Predictions of a model fitted to DFT for known or invented materials

triclinic BaSrSiSn2GeO10 in P-1 (temperature: 300) was studied in ML-r2SCAN meta-GGA, where its mean κ_lat at room temperature with no phonon–isotope scattering (r2SCAN phonon BTE) equals 2.57 W/m·K. Within ML-r2SCAN meta-GGA, orthorhombic Ti7SiO16 in Immm (temperature: 300) is found to have a mean κ_lat at room temperature with no phonon–isotope scattering (r2SCAN phonon BTE) of 4.6 W/m·K.